Surrogate-model predictions

monoclinic HfO₂, scandium dopant on a hafnium site adjacent to an iron interstitial; estimated HSE06 hybrid DFT; binding energy Eb (energy cost of separating the pair) for neutral defects 3.58 eV